Estimates, from a fitted model

Table. ML-estimated bandgap [eV].
Ag₃OBr₀.₄₃I₀.₅₇ 1.19
K₂Ti₆Ge₃O₁₄ 2.20
Cs₃Mn₅Ni₃O₁₉ 1.01
LaRhS₃ 0.90
Y3Si4.9Ge0.1N9O 4.04
Sn0.85Sr0.15O2 3.93
dithallium trisulfide 1.67
GaSb₀.₄As₀.₆ 0.80